Estimated by a model fitted to DFT

According to ML-estimated r²SCAN+rVV10, YH2(111) covered by MoB(001) has a work of separation (WoS) of 2.82 J m⁻². At the ML-estimated r²SCAN+rVV10 level, MnF2(100) covered by Ti3AlC(110) (remark: this method failed a lab check: work of separation) shows a work of separation (WoS) of 2.61 J m⁻². At the ML-estimated r²SCAN+rVV10 level, ZnAl2O4(110) covered by Sr2Ta2O7(010) shows a work of separation (WoS) of 1.22 J m⁻². According to ML-estimated r²SCAN+rVV10, Im-3m W(110) on Pna21 ZnSiN2(010) (remark: this method failed a lab check: work of separation) has a work of separation (WoS) of 2.95 J m⁻². According to ML-estimated r²SCAN+rVV10, Pnma NiSi(111) on Fm-3m DyH2(110) has a work of separation (WoS) of 2.53 J m⁻². At the ML-estimated r²SCAN+rVV10 level, the CuAu(101)/NbSi2(0001) (C40 structure) interface (remark: this method has passed no lab check, and failed one on pairs that react) shows an interfacial cleavage energy of 3.03 J m⁻². At the ML-estimated r²SCAN+rVV10 level, the Ta(110)/ZnO(11−20) (wurtzite structure) interface (remark: this method failed a lab check: a work of adhesion's change between two substrates) shows an interfacial cleavage energy of 2.96 J m⁻². At the ML-estimated r²SCAN+rVV10 level, Ni(110) covered by TaN(11-20) (P-6m2) shows a work of separation (WoS) of 3.61 J m⁻². At the ML-estimated r²SCAN+rVV10 level, Cmcm ZrGe2(001) on P-4m2 Si3Ge(112) [diamond structure (110)] (remark: this method failed a lab check: work of separation) shows a work of separation (WoS) of 1.83 J m⁻². At the ML-estimated r²SCAN+rVV10 level, the CoAl(110)/YB-terminated YB2(11−21) (aluminium diboride structure) interface (remark: this method has passed no lab check, and failed one on pairs that react) shows an interfacial cleavage energy of 3.39 J m⁻². At the ML-estimated r²SCAN+rVV10 level, Ta3Al2C(100) covered by Fe2B(001) shows a work of separation (WoS) of 4.45 J m⁻². According to ML-estimated r²SCAN+rVV10, Y2Si2O7(010) covered by V3S(101) (remark: this method failed a lab check: work of separation) has a work of separation (WoS) of 1.89 J m⁻². According to ML-estimated r²SCAN+rVV10, C2/c Lu2SiO5(10-1) on Fm-3m KCl(100) has a work of separation (WoS) of 0.75 J m⁻². At the ML-estimated r²SCAN+rVV10 level, ZnGa2Te4(100) covered by RbAu(110) shows a work of separation (WoS) of 0.45 J m⁻². At the ML-estimated r²SCAN+rVV10 level, Fm-3m NiSi2(111) on Pm-3m ThTe(110) shows a work of separation (WoS) of 1.97 J m⁻². According to ML-estimated r²SCAN+rVV10, Co2Al9(001) covered by TmMg(110) has a work of separation (WoS) of 2.79 J m⁻².